Learned estimates of DFT results (not calculations)

Q: What does ML-r2SCAN on a learned potential's paths give for Li diffusion via vacancies in Li<sub>8</sub>As<sub>2</sub>Po in No. 71 (ion charge: 2, path: the easiest)?
A: The diffusion barrier is 0.35 eV.

Task: estimate the ML-HSE06+SOC result for Zn0.6875Mg0.3125S0.4375Se0.5625/MgS on GaAs(001) (remark: this method failed a lab check).
Answer: VBO (Zn<sub>0.6875</sub>Mg<sub>0.3125</sub>S<sub>0.4375</sub>Se<sub>0.5625</sub> relative to MgS) 1.20 eV